La2NiIr4Ge2 (I4/mmm), (103) surface by ML-r²SCAN → WF 3.77 eV